ML estimates.

With ML-r²SCAN shifted to the HSE06 gap + SOC, we obtain for IrSe2Br (No. 156) a refractive index at 589 nm (across c) of 3.93.

With ML-DFT-r2SCAN, we obtain for Zr2Ti7 (No. 12) a cohesive energy with spin-orbit coupling of 4.81 eV/atom.